Estimates, from a fitted model

# ML-estimated fundamental band gap [eV]; ML-estimated bulk modulus [GPa]; ML-estimated Debye temperature [K]
Ru₃Br₀.₉Cl₀.₁O₄ 0.79 140 354
Tl₂Sn₀.₈₅Ge₀.₁₅As₂Se₆ 1.15 24 148
Cs₃Bi₀.₅₉In₁.₄₁Br₉ (P3̄m1) 2.71 13 125
Ag1 Gd2 Pr1 Te6 Zn1 0.94 44 186
CsZr₀.₁₆W₁.₈₄O₆ 3.33 75 286
Ti₀.₉Zr₀.₁SO₅ 3.33 55 471
In1.82Cu0.18Se2.6 1.30 36 183
Ba₃.₉₈Ca₀.₀₂As₂S 1.14 35 186
Sr₀.₇Ba₀.₃Te 3.32 35 193
Ga₀.₉₈Al₀.₀₂Sb 0.74 56 271
As4 Br6 Hg6 Pb1 1.81 27 131
Cs1 P1 S4 Sr1 3.92 21 198
C1 Nb2 O7 3.50 80 428
Bi0.94Ru0.06MnO3 0.98 100 340
CuSb₀.₂Bi₀.₈S₂ 1.01 51 227
Zn₀.₆₉Cd₀.₃₁Se 2.28 60 237
As2 Fe1 Rb1 S7 1.68 20 212
Li3As0.08N0.92 2.16 46 656
GdEuTe3Ag (Pnma) 1.20 38 168
ZrSr3Ge2O9 4.95 130 476
Pr₀.₈Nd₁.₂O₃ 4.36 140 367
B₀.₀₁Ga₀.₉₉As 1.41 76 345
Hf1 Nd2 S4 Se1 1.43 80 274
Zr₀.₉₆Hf₀.₀₄NI 2.03 41 227
VZn₁.₈₈Ta₀.₁₂BiO₆ 2.52 76 324
ordered Mg₀.₅Cd₀.₅Te 2.37 39 171
I1 In2 Se7 Tl3 1.59 23 142
HoCo₀.₄Ni₀.₆Sb 0.21 100 298
Ti3.4V0.6O7 0.67 200 657
S10 Sc4 Si1 Sn1 Zn1 2.00 66 336
Cr1 Na1 O5 Sm1 2.22 65 365
Li₀.₈K₀.₂HO₂ 3.32 35 453